Estimates only: a machine-learned model predicted what each named method would give, and no value below is a calculation or measurement. Some random noise has been added.

Density functional theory with estimated r²SCAN puts the solute segregation energy (energy with the dopant at its preferred interface site less that with it in the semiconductor) for As on the Si sublattice at the buried interface of ScIr (relaxed from COD 1537629)-covered Si(110) (remark: an idealized interface) at about -1.2 eV.
Modelling one Mn atom in an interstitial position added to a vacancy decorated with two Zn on adjacent substitutional sites in Ge (remark: all defects neutral) with estimated HSE06, one finds that the interstitial trapping energy is about 1.99 eV.
Q: What is the estimated r²SCAN work of separation (relaxed separated slabs minus the joined interface, per unit area, with the impurity on its preferred side) for Be(0001) bonded to rhombohedral MoB2-type MoB$_2$(10$\bar{1}$4) with 2.9 atoms/nm² of N in between (remark: not checked against measurements)? A: 2.4 J m-2.
Evaluating the relaxed work of separation for ruthenium diboride-type OsB$_2$(110) coated with Na(110), with 9.0e14 O atoms per square centimetre at the boundary (remark: this method has passed no lab check, and failed one on pairs that react) with estimated r²SCAN+rVV10 gives 2.7 J m-2.
Going by estimated HSE06, the binding energy (positive if they attract) (between neutral defects) for a Ga substitutional on Sn adjacent to the H interstitial in rutile SnO<sub>2</sub> should be 3.1 eV.
The table lists the estimated r²SCAN segregation energy (best interface site versus semiconductor bulk, negative values favour pile-up) for the SrSi (relaxed from COD 1538529)/SiGe(110) interface with a single Be atom replacing Si (remark: an idealized interface) as about -0.88 eV.
The predicted pairing energy for neutral pair from neutral constituents (positive means attraction) for a Mo_Zn-Te_O pair in wurtzite ZnO (#186), using estimated HSE06, is about 0.10 eV.
Estimated HSE06 predicts the capture energy (drop in energy on adding one neutral interstitial to the neutral cluster) for the vacancy-dopant cluster B3V in Ge with Ru at an interstitial site attached to be about 4.4 eV.
The short answer is that the estimated HSE06 binding energy of the complex for neutral defects (energy released on pairing) for the Nᵢ-Clᵢ complex in zinc-blende silicon carbide is 2.1 eV.
[estimated r²SCAN+rVV10] The work of separation after relaxation for Nb(110) on wurtzite-type GaN(10$\bar{1}$0) with 3.0e14 Cr atoms per square centimetre trapped beneath the film (remark: this method failed its lab check) is about 2.8 J m-2.
Question: For the platinum-chromium pair (Pt_i–Cr_Ge) in Ge, what is the binding energy (positive if they attract) (between neutral defects) in estimated HSE06? Answer: about 1.4 eV.
The value we adopt for the estimated r²SCAN+rVV10 separation energy per unit area (after relaxation, impurity kept on the side that minimizes the energy) of the interface between Pd(111) and delafossite-type PtCoO$_2$(01$\bar{1}$2) containing O at a coverage of 0.81 ML (remark: this method has passed no lab check, and failed one on pairs that react) is 1.85 J m-2.
The complex binding energy (neutral defects, > 0 is attractive) obtained with estimated HSE06 for the complex formed by the Si vacancy and a Fe dopant on a Ge site (V_Si–Fe_Ge) in zinc-blende Si0.5Ge0.5 (an ordered alloy) is 1.4 eV.
Q: What is the estimated r²SCAN work of adhesion (energy per area to part the interface into relaxed surfaces, leaving the impurity where the energy is lower) for the Sb(0001)/matlockite-type LaOBr(001) interface after the addition of 2.2 atoms of Cr per square nanometre (remark: not checked against measurements)? A: 0.1 J m-2.
For a system consisting of an O(Si)-Re(Si) pair in Si (silicon), the estimated HSE06 binding energy (positive if they attract) (between neutral defects) is about 2.2 eV.
Property: binding energy Eb for neutral pair from neutral constituents (isolated defects minus complex); system: the complex formed by carbon on the germanium site and scandium on the germanium site (C_Ge–Sc_Ge) in zinc blende SiGe (F-43m, an ordered alloy); estimated HSE06 value: about 0.3 eV.
Method: estimated HSE06; property: binding energy (positive if they attract) (between neutral defects); structure: the Sc-Ag pair (Sc_Ge–Ag_Si) in zinc blende SiGe (F-43m, an ordered alloy); value: 1.9 eV.
